crystal  functional  result
wurtzite-stannite Cu2HgSiS4 (010) on tetragonal AlGaAs2 (100) [zincblende (110)]  ML-r2SCAN+rVV10 with HSE06 band edges  barrier height for holes going from Cu2HgSiS4 to AlGaAs2 -0.61 eV
rhombohedral NaYS2 (10-14) on tetragonal InGaAs2 (001) [zincblende (100)], coincidence cell 2  ML-r2SCAN+rVV10 with HSE06 band edges  barrier height for holes going from NaYS2 to InGaAs2 -2.18 eV